Approximate values: calculated results with some random noise added.

The approximate hybrid DFT (HSE06) prediction for the association energy for (Se_P-H_i)^0 from Se_P^+ + H_i^- (isolated defects minus complex) of the Se-H pair (Se_P–H_i) in ZB InP is 0.46 eV.
Within approximate DFT (r2SCAN), the (-/3-) level relative to the valence band maximum for B on N's site next to interstitial H in h-BN (P63/mmc) (remark: B_N–H_i(-3) may not be converged; at or just beyond a band edge in HSE06) comes to about 5.19 eV.
Going by approximate r2SCAN+rVV10 with HSE06 band edges, the conduction band step from MoSeS to SnSe for the 2D heterostructure SnSe/MoSeS should be about 1.15 eV.
Within the approximate hybrid DFT (HSE06) approximation, the metastable (-/2-) level relative to the valence band maximum for Ge on Si's site next to interstitial O in beta-Si3N4 (P63/m) (remark: the host may rearrange around Ge_Si–O_i(-2)) takes the value about 2.6 eV.
